According to ML-r²SCAN+rVV10, ZrS$_3$ monolayer/PtTe$_2$ has an unrelaxed W$_{sep}$ of 0.3 J/m^2. At the ML-r²SCAN+rVV10 with HSE06 band edges level, Fm-3m Rh(111) on P4mm BaTiO3(100) (remark: this method failed a lab check) shows a Schottky barrier Φ$_n$ of 0.5 eV. At the ML-r²SCAN+rVV10 level, CsVZn$_2$Se$_7$ [P$\bar{1}$] shows an electron band mass of 5 m₀. According to ML-r2SCAN, a film of ReSi on InP(110) has an areal energy density of the interface of 1.5 J/m^2. According to ML-r²SCAN+rVV10, Ge–Sb–S glass (7 at.% Ge, 86 at.% Sb and 7 at.% S) (remark: a learned potential made the glass) has an elastic modulus of 32 GPa. At the ML-r²SCAN+rVV10 level, GaTe monolayer/IrTe$_2$ shows an unrelaxed W$_{sep}$ of 0.3 J/m^2. According to ML-r²SCAN+U+rVV10, with HSE06's ε∞, güggenite (MgCu$_2$O$_3$) has a static k value of 11. According to ML-r2SCAN, BaGa$_4$Te$_7$ [Pmn2$_1$] has a static k value of 15. At the ML-r²SCAN+rVV10 with HSE06 band edges level, a missing Se atom (VSe) in Ag$_2$HgSiTeSe$_3$ [Cm] (remark: further charges may be stable) shows a (0/-1) CTL above the VBM of 0.7 eV. At the ML-r2SCAN level, the (0001) surface of MgCd$_2$P$_2$ [P$\bar{3}$m1] shows a valence band maximum below the vacuum level of 4.1 eV. According to ML-r²SCAN+rVV10, a film of Co$_2$B(101) on Sb$_2$Te(0001) (remark: this method failed a lab check) has an ideal work of separation of 1.9 J/m^2. At the ML-HSE06 level, TcBrF$_3$ [Cmmm] shows an estimated band gap E$_g$ of 2.6 eV. According to ML-r2SCAN, a neutral missing Rh atom (VRh) in Sc$_6$RhAl$_3$ [P2$_1$/m] (Rh-rich conditions) has a defect formation enthalpy ΔH$_f$ of 3.1 eV. At the ML-r²SCAN with hybrid band edges level, Nd$_{0.6}$Zr$_{0.4}$O$_{1.03}$N$_{0.44}$ on GaN (remark: a learned potential made the glass; this method failed a lab check; 4f levels left out) shows a conduction-edge offset (Nd$_{0.6}$Zr$_{0.4}$O$_{1.03}$N$_{0.44}$ relative to GaN) of 1.0 eV. According to ML-r²SCAN with hybrid band edges, Sb$_{0.9}$Nb$_{0.1}$O$_{2.5}$ on 4H-SiC (remark: a learned potential made the glass; this method failed a lab check) has a conduction-edge offset (Sb$_{0.9}$Nb$_{0.1}$O$_{2.5}$ relative to 4H-SiC) of -0.9 eV. According to ML-r²SCANh, BeCK$_2$ [I$\bar{4}$2d] has a high-frequency dielectric constant ε$_∞$ of 4.6.